Estimates for ideal, clean interfaces

{"compound": "tetragonal YSi2(101)/rhombohedral NiS(11-20) stack", "method": "surrogate r2SCAN+rVV10", "work of separation per unit area [J/m^2]": 2.3}
{"compound": "cubic Co2MnGa(100)/orthorhombic Hf3AlN(001) stack", "method": "surrogate r2SCAN+rVV10", "work of separation per unit area [J/m^2]": 4.4}
{"compound": "P63/mmc MoS2(0001) on P4/nmm LaOF(101)", "method": "surrogate r2SCAN+rVV10", "work of separation per unit area [J/m^2]": 0.3}
{"compound": "tetragonal Ta2Ni(110)/cubic CaO(100) stack", "method": "surrogate r2SCAN+rVV10", "remark": "this method failed a lab check: work of separation", "work of separation per unit area [J/m^2]": 1.5}
{"compound": "cubic CsCl(110)/trigonal CaMg2N2(10-11) stack", "method": "surrogate r2SCAN+rVV10", "work of separation per unit area [J/m^2]": 0.4}
{"compound": "hexagonal WC(10-10)/antiperovskite Ti3AlN(111) stack", "method": "surrogate r2SCAN+rVV10", "work of separation per unit area [J/m^2]": 5.4}
{"compound": "rhombohedral PdCoO2(0001)/wurtz-kesterite Ag2ZnSiS4(010) stack", "method": "surrogate r2SCAN+rVV10", "remark": "this method failed a lab check: work of separation", "work of separation per unit area [J/m^2]": 2.2}
{"compound": "La(111)–Mo-terminated cubic perovskite-structured SrMoO3(001) interface", "method": "surrogate r2SCAN+rVV10", "remark": "this method has passed no lab check, and failed one on pairs that react", "interface separation energy [J/m^2]": 2.6}